Values estimated by a neural network for known or invented materials (not simulated directly)

With ML-r2SCAN with HSE06's shift, we obtain for melt-quenched amorphous Ge0.25Te0.51Se0.24 (remark: a learned potential made the glass; this method failed a lab check) an estimated E_g (Tauc) of 0.82 eV. With ML-r2SCAN meta-GGA, we obtain for hexagonal As2Hf3PRu3 (#189) an intraband plasma frequency of 3.33 eV. With ML-r2SCAN meta-GGA, we obtain for orthorhombic CaO3Zn2 (#36) (temperature: 300) an average lattice thermal conductivity κ_L at 300 K without isotope scattering (Boltzmann transport equation, r2SCAN) of 9.4 W/m·K. With ML-r2SCAN meta-GGA, we obtain for a (112)-oriented orthorhombic CaO4Sc2 surface (#62) an ionization energy of 5.59 eV.